Estimates for ideal, clean interfaces

Crystal; Functional; Remark; W_sep [J/m^2]
tetragonal Pt₂Si(112)/tetragonal TaMoN(001); ML-estimated r2SCAN+rVV10; -; 1.88
hexagonal Ta₅N₆(0001)/cubic CaF₂(111); ML-estimated r2SCAN+rVV10; this method failed a lab check: work of separation; 1.23
Fd-3m Bi2Sn2O7(110) on R-3m KPrO2(10-14); ML-estimated r2SCAN+rVV10; -; 1.07
cubic Nb₃Pt(111)/cubic Sc₃InN(111); ML-estimated r2SCAN+rVV10; -; 3.32